Machine-learning estimates, not calculations

ML-r2SCAN+rVV10 predicts that I4/mmm ZrAl3(001) on P6/mmm ScB2(11-20) has a work of separation of 3.06 J/m². ML-r2SCAN+rVV10 gives Pm-3m PdCu3(110) on P4/mmm CoPt(100) a work of separation of 4.49 J/m². ML-r2SCAN+rVV10 predicts that a Zr(0001) (P6_3/mmc)/TaAs(001) (I4_1md) junction has a work of separation of 4.47 J/m². ML-r2SCAN+rVV10 predicts that the Cd(0001)/diamond-type C(001) interface (remark: this method failed its lab check) has a work of separation of 1.28 J/m². ML-r2SCAN+rVV10 gives a Cs2HgO2(110) (I4/mmm)/GeO2(110) (P4_2/mnm) junction a work of separation of 0.61 J/m². ML-r2SCAN+rVV10 gives a NbAs(103) (I4_1md)/LaRh(111) (Cmcm) junction a work of separation of 2.15 J/m². ML-r2SCAN+rVV10 predicts that a TiSi2(010) (Cmcm)/TaSe3(10-2) (P2_1/m) junction has a work of separation of 1.85 J/m². ML-r2SCAN+rVV10 predicts that a CrB(111) (Cmcm)/NiSi2(111) (Fm-3m) junction has a work of separation of 2.95 J/m². ML-r2SCAN+rVV10 gives a TiIr3(100) (Pm-3m)/Pt3Si(10-1) (C2/m) junction a work of separation of 4.49 J/m². ML-r2SCAN+rVV10 predicts that a NdGa2(0001) (P6/mmm)/GeTe(100) (Fm-3m) junction (remark: this method failed a lab check: work of separation) has a work of separation of 1.9 J/m². ML-r2SCAN+rVV10 predicts that a Ta(110) (Im-3m)/AlNbO4(001) (C2/m) junction (remark: this method failed a lab check: work of separation) has a work of separation of 1.97 J/m². ML-r2SCAN+rVV10 gives an Y2SiO5(10-1) (C2/c)/KO(010) (Cmce) junction a work of separation of 1.01 J/m².